Surrogate-model predictions

{"compound": "orthorhombic Sb2S3 (100)/cubic LiBr (100) stack", "method": "ML-predicted r2SCAN+rVV10", "interface separation energy [J m⁻²]": 0.23}
{"compound": "orthorhombic IrGe (001)/rhombohedral MgCN2 (11-20) stack", "method": "ML-predicted r2SCAN+rVV10", "remark": "this method failed a lab check: work of separation", "interface separation energy [J m⁻²]": 0.74}
{"compound": "Pm-3m LiTl(100) on P-3m1 Ta2C(0001)", "method": "ML-predicted r2SCAN+rVV10", "interface separation energy [J m⁻²]": 2.47}
{"compound": "film of Zr (0001) on anti-CdI2-structured Nb2C (01−12)", "method": "ML-predicted r2SCAN+rVV10", "remark": "this method has passed no lab check, and failed one on pairs that react", "work of interfacial separation per unit area [J m⁻²]": 3.78}
{"compound": "tetragonal HfH2 (101)/tetragonal Hf5Te4 (110) stack", "method": "ML-predicted r2SCAN+rVV10", "interface separation energy [J m⁻²]": 1.19}
{"compound": "P63/mmc Co(10-10) on P6422 TaSi2(10-11)", "method": "ML-predicted r2SCAN+rVV10", "interface separation energy [J m⁻²]": 4.26}
{"compound": "Pm-3m SrMg(111) on P6/mmm SrAg5(11-21)", "method": "ML-predicted r2SCAN+rVV10", "interface separation energy [J m⁻²]": 1.57}
{"compound": "tetragonal TaO2 (100)/hexagonal SrPd5 (10-10) stack", "method": "ML-predicted r2SCAN+rVV10", "interface separation energy [J m⁻²]": 1.18}